Estimates for ideal, clean interfaces

At the ML-r2SCAN+rVV10 level, P-AuBr(001)/hexagonal BN(0001) shows a work of separation of 0.2 J/m². According to ML-r2SCAN+rVV10, P63/mmc Cr2AlC(0001) on C2/m CoGe(110) has a work of separation of 4.4 J/m². According to ML-r2SCAN+rVV10, tetragonal Ni₃P(110)/cubic CdSe(100) (remark: this method failed a lab check: work of separation) has a work of separation of 1 J/m². At the ML-r2SCAN+rVV10 level, fluorite-type PtIn₂(110)/cubic TiRu(110) shows a work of separation of 3.8 J/m². At the ML-r2SCAN+rVV10 level, NiAl(110) on Mo-ended MoB2(0001) (rhombohedral MoB2 structure) (remark: this method has passed no lab check, and failed one on pairs that react) shows a work of separation of 4.2 J/m². At the ML-r2SCAN+rVV10 level, Pnma SrRuO3(010) on P4/nmm WO3(001) (remark: this method failed a lab check: work of separation) shows a work of separation of 1.2 J/m². At the ML-r2SCAN+rVV10 level, CsCl-type TlCl(110)/HfO₂(010) (Pbca) shows a work of separation of 1 J/m². At the ML-r2SCAN+rVV10 level, Fm-3m La(111) on Fd-3m ZrMo2(111) shows a work of separation of 3.4 J/m². At the ML-r2SCAN+rVV10 level, Ce(111)/Si-ended Ti₃SiC₂(0001) (remark: this method has passed no lab check, and failed one on pairs that react) shows a work of separation of 3.3 J/m². At the ML-r2SCAN+rVV10 level, tetragonal Ba₂ZrO₄(001)/tetragonal BiOI(001) shows a work of separation of 0.3 J/m². According to ML-r2SCAN+rVV10, cubic Fe(111)/tetragonal Hf₂Ge(211) has a work of separation of 3.9 J/m². According to ML-r2SCAN+rVV10, cubic HoTl(110)/rhombohedral Y₂C(0001) has a work of separation of 2 J/m².